Estimates, from a fitted model

# ML-estimated bandgap [eV]; ML-estimated room-temperature thermal conductivity [W/m·K]; ML-estimated formation enthalpy [eV/atom]; ML-estimated highest phonon frequency [cm⁻¹]; ML-estimated average volume per atom [Å³]
B1 F15 O2 Si18: 1.99, 2.7, -1.77, 992, 16.4
CsP(SO4)2: 7.39, 1.6, -1.90, 1343, 16.1
Ba1 Cl4 O12 Pd1: 2.71, 1.6, -0.55, 1130, 16.0
Si0.15Ge0.85BiSe3: 0.75, 0.70, -0.35, 402, 27
Ba2ZnTeO6: 3.66, 3.1, -2.36, 717, 13.6
Mg0.89Sn0.11O: 5.76, 5.7, -2.89, 600, 10.1
Cd1 I1 Te1: 2.03, 0.56, -0.45, 182, 35
Br1 F1 Hg1: 2.97, 0.66, -1.07, 329, 21
Cd0.99Sb0.01O: 2.53, 6.8, -1.33, 312, 13.0
Cs3 O32 Ta9 Te4: 3.73, 1.8, -2.52, 945, 15.4
Br4 Fe1 Li1 O12 (P-1): 2.74, 2.0, -0.41, 899, 14.2
Ag1 Se1: 0.82, 2.3, -0.10, 201, 23
Ca2Al4Sb2Se11: 2.00, 0.8, -1.04, 395, 26
Pr1.6Nd0.4O3: 4.23, 1.9, -3.73, 520, 16.0
Ag4 K1 S3: 1.31, 0.77, -0.40, 272, 22
AgAlCd2S4: 2.56, 1.2, -0.82, 445, 23
Ga1.95Al0.05O3: 5.01, 9, -2.29, 774, 10.4
Cl2 Ir3 Li1 O4: 1.84, 5.8, -0.98, 710, 14.1
I4 Li2 Mg1: 5.02, 0.77, -1.36, 262, 31
Hg1 Rb2 Te2: 2.17, 0.57, -0.83, 160, 41
Bi2 Br3 Cl12 Cs3 Fe2: 1.99, 0.56, -1.38, 324, 32
Al1 Mn1 S7 Ti3: 0.57, 1.7, -1.43, 448, 18.3
Mg1 N1 O2 Ta1: 2.95, 5.0, -2.45, 808, 10.9
Ga1 Li1 Se3 Zn1: 2.93, 3.2, -0.99, 361, 23
Be1 Ga3 O8 Ta1: 4.77, 3.5, -2.58, 984, 10.9
CsPbCl2.78Br0.22: 2.90, 0.37, -1.65, 182, 35
Cd0.5Zn0.5PSe3: 2.24, 1.4, -0.41, 479, 24
Li3Ce0.01Y0.99P2O8: 8.08, 2.7, -2.98, 1125, 11.1
Co1.88Ni1.12V2O8: 1.91, 3.0, -1.91, 883, 11.1
K0.8Cs0.2MgPH2O5: 6.84, 1.4, -2.31, 2563, 11.4
Fm-3m LiF0.3Br0.7: 7.78, 1.6, -2.19, 261, 17.0
La0.8Pr0.2OCl: 5.26, 2.1, -3.54, 488, 19.4